At the ML-DFT-r2SCAN level, the (111) surface of VCrMn in P4mm shows a γ_surf of 2.51 J m-2.